Rough figures, taken from calculations and perturbed at random

| compound | symmetry | system | method | remark | result |
|---|---|---|---|---|---|
| monoclinic Ga2O3 | - | N_O-V_Ga complex | approximate HSE06 | N_O–v_Ga(+1) can rearrange into a lower defect; N_O–v_Ga can rearrange into a lower defect; v_Ga(+1) can rearrange into a lower defect; the host may rearrange around v_Ga(+1); v_Ga can rearrange into a lower defect | binding energy (attraction positive) for N_O(0) + v_Ga(+1) → N_O–v_Ga(+1) 4.39 eV |
| ZnS | - | Ni_Zn bound to a nearest-neighbour Zn vacancy carrying total charge -2, zinc-blende, unpaired electrons: 2 | approximate HSE06 | - | energy barrier for diffusion (excluding formation) (in all three dimensions) 1.34 eV |
| θ-Al2O3 | - | nearest-neighbour configuration of Mg at a site normally held by Al and an extra H atom between lattice sites | approximate HSE06 | - | neutral-state association energy 5.42 eV |
| tetragonal GeO2 | - | F on O's site next to a vacancy of O | approximate HSE06 | - | complex binding energy, F_O(+1) + v_O(0) → F_O–v_O(+1) 0.17 eV |
| diamond | - | boron substituting for carbon next to magnesium substituting for carbon | approximate HSE06 | - | pair binding energy at total charge 0 1.48 eV |
| wurtzite AlN | - | H_i defect paired with the H interstitial at nearest-neighbour distance | approximate HSE06 | - | pair binding energy at total charge 0 1.55 eV |
| monoclinic HfO2 | P21/c | nearest-neighbor pair of substitutional Sn on the Hf sublattice and a Sc_Hf substitution | approximate HSE06 | - | transition level above valence band (-1/-3) 4.71 eV |
| α-SnO | P4/nmm | vacant oxygen site beside an oxygen vacancy | approximate HSE06 | - | ε(+2/0) above the valence band maximum 0.74 eV |
| B1 MgO | - | Al_Mg-V_O complex | approximate HSE06 | - | binding energy associated with Al_Mg(+1) + v_O(0) → Al_Mg–v_O(+1) 0.15 eV |
| wurtzite GaN | P63mc | Sn at a site normally held by Ga adjacent to substitutional Zn on the Ga site | approximate HSE06 | - | stabilization energy of the pair in Sn_Ga(+1) + Zn_Ga(-1) → Sn_Ga–Zn_Ga(0) 0.25 eV |
| zinc-blende CdTe | - | Ag on Cd's site next to Cl on Te's site | approximate HSE06 | - | binding energy of the 0 complex 0.61 eV |
| 4H-SiC | - | Al-on-Si substitution directly beside one Be atom in place of a host Si atom | approximate HSE06 | - | complex binding energy, Al_Si(-1) + Be_Si(-2) → Al_Si–Be_Si(-3) -0.78 eV |
| Hf0.5Zr0.5O2 in hafnia's polar orthorhombic form, with Hf and Zr in alternate (001) planes | - | vacancy of Zr next to interstitial H | approximate HSE06 | v_Zr can rearrange into a lower defect | pair binding energy at total charge -1 2.07 eV |
| c-Si | - | F_i defect and the Zn_Si substitutional defect on neighbouring sites | approximate HSE06 | - | binding energy (positive if they attract) (Zn_Si(-2) + F_i(+1) → Zn_Si–F_i(-1)) 1.93 eV |
| bulk 2H-WSe2 | - | K interstitial in charge state +1 | approximate HSE06 | r2SCAN's barrier changed by -0.31 eV from the smaller supercell to the larger, so it may not be converged in the cell's size | diffusion barrier (within the (0 0 1) plane) 1.74 eV |
| HfSiO4 | I41/amd | N on O's site next to N on O's site | approximate HSE06 | the host may rearrange around N_O–N_O(+3) | +3/+2 charge-state transition energy above the VBM 1.86 eV |
| antiferrodistortive SrTiO3 | - | complex of aluminum replacing a titanium atom and a scandium atom occupying a titanium site | approximate HSE06 | sensitive to the host's soft mode; the perfect host can distort, which the reference lacks; the host may rearrange around Al_Ti–Sc_Ti(0) | binding energy (positive if they attract) (between neutral defects) 0.95 eV |
| germanium | - | first-neighbour pair formed by a single Bi atom replacing Ge and N occupying one Ge site | approximate HSE06 | - | binding energy (positive if they attract) (Fermi level at the conduction band's bottom) 1.51 eV |
| C54 TiSi2 | - | Zn_Ti + V_Ti complex | approximate r2SCAN | - | rate-limiting migration barrier (along [1 0 -1]) 3.51 eV |
| wurtzite ZnO | - | S atom at an interstitial site in charge state 0 | approximate HSE06 | - | kinetic barrier to long-range diffusion (in all three dimensions) 0.84 eV |
| SiO2 | P3221 | interstitially diffusing Mg in the +2 charge state, α-quartz | approximate r2SCAN | - | migration barrier (along [0 0 1]) 0.45 eV |
| Mo | - | Mn(Mo) diffusing via V(Mo), bcc | approximate r2SCAN | - | migration energy (in all three dimensions) 1.15 eV |
| SnO2 | P42/mnm | Ag in interstitial configuration with charge +1, rutile | approximate HSE06 | - | hopping barrier for long-range diffusion (along [0 0 1]) 0.07 eV |
| β-Si3N4 | - | O_N-P_Si pair | approximate HSE06 | - | +2/0 thermodynamic level (from VBM) 2.09 eV |
| In0.5Ga0.5As, with In and Ga in alternate (001) planes (the real alloy is mostly random) | - | nearest-neighbor pair of a missing indium atom and zinc at a gallium site | approximate HSE06 | Zn_Ga–v_In(0) can rearrange into a lower defect; the host may rearrange around Zn_Ga–v_In(0); v_In can rearrange into a lower defect | binding energy (positive if they attract) (between neutral defects) 1.2 eV |
| TiO2 | - | Au in interstitial configuration carrying total charge +3, rutile | approximate HSE06 | The test that the top is a first-order saddle didn't settle | migration enthalpy (along [0 0 1]) 0.55 eV |
| bulk hexagonal BN | - | nearest-neighbor pair of Mg substituting for B and an Al_B substitution | approximate HSE06 | Al_B–Mg_B(0) has rearranged away from the named sites | charge-neutral pair binding energy 1.05 eV |
| SiGe, ordered as zinc blende (the real alloy is random) | - | B on Ge's site next to P on Si's site | approximate HSE06 | P_Si(+1) can rearrange into a lower defect | binding energy (positive if they attract) (B_Ge(-1) + P_Si(+1) → B_Ge–P_Si(0)) -0.18 eV |
| Cu2O | - | C atom at an interstitial site [0], cuprite | approximate r2SCAN | In r2SCAN the search met a form with two or more host atoms on other elements' sites, 1.3 eV under the path's top | migration energy (in all three dimensions) 1.03 eV |
| Al | Fm-3m | substitutional Zn on the Al sublattice diffusing with a Al vacancy, fcc | approximate r2SCAN | - | migration enthalpy (in all three dimensions) 0.65 eV |
| hexagonal La2O3 | P-3m1 | Sr-on-La substitution directly beside a single Al atom replacing La | approximate HSE06 | - | neutral-state association energy 0.6 eV |
| bixbyite In2O3 | Ia-3 | F-on-O substitution and one Ge atom in place of a host In atom side by side | approximate HSE06 | - | neutral-state association energy 0.24 eV |